| Compound | Theory | Remark | E_form [eV atom⁻¹] |
|---|---|---|---|
| amorphous Sb₀.₃₃Se₀.₃₁Te₀.₁₉Ge₀.₁₇ | ML-r2SCAN+D3 | a learned potential made the glass | -0.1 |